Estimated by a model fitted to DFT

With estimated r2SCAN+rVV10, we obtain for a film of body-centered tetragonal In(101) on hexagonal PtSb(10$\bar{1}$0) an ideal work of separation of 1.3 J m⁻². Calculations on Fm-3m Li2O(111) on P-3m1 ZrSe2(0001) with estimated r2SCAN+rVV10 yield an ideal work of separation of 0.4 J m⁻². Calculations on I4/mcm Ta5Si3(110) on P63/mmc Ti3Al(10-10) with estimated r2SCAN+rVV10 yield an ideal work of separation of 4.5 J m⁻². With estimated r2SCAN+rVV10, we obtain for a film of γ′-Cu$_3$Al(100) on orthorhombic MgSiN$_2$(100) (remark: this method failed a lab check: work of separation) an ideal work of separation of 1.9 J m⁻².